a-Si0.58H0.15C0.14N0.13 (density 1.886 g/cm³); ML-r²SCAN+rVV10 (remark: a learned potential made the glass); Young's modulus E: 77 GPa
BiScO3/Ag0.5Na0.5TaO3 heterostructure, coherently strained to (001)-oriented SrTiO3; an ML model of a dielectric-dependent hybrid with spin–orbit coupling (remark: this method failed a lab check); valence band offset (BiScO3 relative to Na0.5Ag0.5TaO3): 0.44 eV
a-Si0.91Ta0.09OxNy (N/(N+O) = 0.26); ML-r²SCAN (remark: a learned potential made the glass); form. energy: -2.32 eV/atom
Ti15ZnN16 (space group Im-3m); ML-r²SCAN; shear modulus of elasticity: 200 GPa
Pd4PrB (space group P6/mmm), Pd diffusion via vacancies, path: the easiest; ML-r²SCAN on a learned potential's paths; diffusion energy barrier: 1.08 eV
GaSb0.8125As0.1875/InP heterostructure, coherently strained to (001)-oriented GaAs; ML-HSE06 with spin–orbit coupling (remark: this method failed a lab check); valence band offset (GaAs0.1875Sb0.8125 relative to InP): 1.24 eV
AlGaN2(10-10) covered by ErZn12; ML-r²SCAN with HSE06 band edges (remark: this method failed a lab check; 4f levels left out); n-type barrier height: 1.94 eV
Zr3Ta6Ti5Mn3Nb9 (space group P63/mmc); ML-r²SCAN; incompressibility: 147 GPa
Ba0.5Pb0.5ZrO3/SrTiO3 on KNbO3(001); an ML model of a dielectric-dependent hybrid with spin–orbit coupling (remark: this method failed a lab check); conduction band offset (SrTiO3 relative to Ba0.5Pb0.5ZrO3): -0.95 eV
MgZn2NiBr8 (space group Cc); ML-r²SCAN+rVV10; incompressibility: 17.8 GPa
CoBi (space group P63/mmc), (10-10) surface; ML-r²SCAN; E_vac − E_F: 4.36 eV
Bi3GaTe6 (space group R3m); ML-r²SCAN+rVV10; directionally averaged lattice thermal conductivity κ_l at 300 K for a monoisotopic composition (Peierls–Boltzmann equation, r2SCAN): 0.78 W/m·K